ML estimates

| Formula | Symmetry | Functional | Pressure derivative of the band gap [meV/GPa] |
|---|---|---|---|
| RhGeSbO6 | P1 | ML-r2SCAN+U | 26 |
| nickel sesquioxide | P-1 | ML-r2SCAN | -2 |
| Ba2MnZrSe5 | Cmc21 | ML-r2SCAN+rVV10 | -62 |
| strontium magnesium tantalate | P-3m1 | ML-r2SCAN | 4 |
| ordered Ba0.875Sr0.125YPO | P321 | ML-r2SCAN+rVV10 | -20 |
| RbSrFe2F8 | P1 | ML-r2SCAN+U | -11 |
| Ca2PbO4 | Imma | ML-r2SCAN | 29 |
| C6H8Ag2N4O6S | P-1 | ML-r2SCAN+rVV10 | -61 |
| AgMnVO4 | Imma | ML-r2SCAN+U | -30 |
| ZnNiPb2F12 | F-43m | ML-r2SCAN | -20 |
| BaLaBiS4 | Imma | ML-r2SCAN | -10 |